Output of a DFT surrogate for real and hypothetical materials (not calculations).

Task: estimate the ML-r2SCAN+rVV10 with HSE06 band edges result for MgSe2(100) on top of Cu2ZnGeS4(001).
Answer: valence offset (film less substrate) -0.83 eV

Q: What does ML-r2SCAN+rVV10 with HSE06 band edges give for RbNdS2(10-14) on top of BaSnO3(100) (remark: 4f levels left out)?
A: The valence offset (film less substrate) is 1.67 eV.